Properties predicted by machine learning for known or invented materials.

Calculations on the Gd2Cr4Bi2RhO18 (100) surface (space group No. 12) with ML-r2SCAN+rVV10 yield a work function φ of 5.29 eV. Calculations on V5GeB2 (space group I4/mcm) with ML-DFT-r2SCAN yield a plasma frequency ωp of 2.84 eV. With ML-r2SCAN+rVV10, we obtain for the (10-14) surface of Rb3ScAs2 (space group R-3m) (from the bulk band edges) an ionization energy of 2.33 eV. With ML-r2SCAN+U, we obtain for Cr2Ru2O11 (space group No. 59) (at 300 K) a monoisotopic lattice thermal conductivity of 5.2 W/mK. Calculations on Na2YGe3Te5As (space group No. 2) with ML-r2SCAN+rVV10 yield a ΔEf of -0.64 eV per atom. With ML-DFT-r2SCAN, we obtain for amorphous silicon aluminum tantalum oxide (Si0.44Al0.36Ta0.2O1.92) (remark: a learned potential made the glass) an estimated bandgap energy with band tails included of 3.80 eV. Calculations on the AgBiI4 (111) surface (space group No. 13) with ML-DFT-r2SCAN yield an ionization energy of 6.16 eV. Calculations on Mg4HgS5 (space group No. 166) with ML-DFT-HSE06 yield an electronic part of the relative permittivity (εel) of 5.75. Calculations on Tc in Cu at 700 K with ML-DFT-r2SCAN yield a free energy of grain boundary segregation of -0.30 eV. With ML-DFT-r2SCAN, we obtain for CaB2SO7 (space group No. 59) a valence-band hole effective mass of 4.2 mₑ. With ML-r2SCAN+rVV10 with HSE06 band edges, we obtain for Ir(111) on Bi2O3(010) (bismite structure) a Schottky barrier height for electrons of 1.52 eV. With an ML model of the study of adsorption in HSE06+D4 (starting from r2SCAN's structures), we obtain for the NiCo2 (110) surface (space group No. 71) a HSE06+D4 adsorption energy of hydrogen of -0.69 eV. With ML-DFT-r2SCAN, we obtain for Ba2Rh2NiP3 (space group No. 194) a plasma frequency ωp of 3.79 eV. With an ML model of a dielectric-dependent hybrid+SOC, we obtain for the junction between Sr0.5Ba0.5HfO3 and KSb0.75Ta0.25O3 (substrate: KTa0.75Nb0.25O3(001)) (remark: this method failed a lab check) a CBO (KTa0.25Sb0.75O3 − Ba0.5Sr0.5HfO3) of -3.21 eV. Calculations on HgCdO2 (11-1)/Na2PtO2 (001) with ML-r2SCAN+rVV10 with HSE06 band edges yield a VBO (HgCdO2 − Na2PtO2) of -1.30 eV. With ML-r2SCAN+rVV10, we obtain for BaO2 (110) on Sc2O2S (0001) (remark: this method failed a lab check) an interface separation energy of 0.62 J m⁻².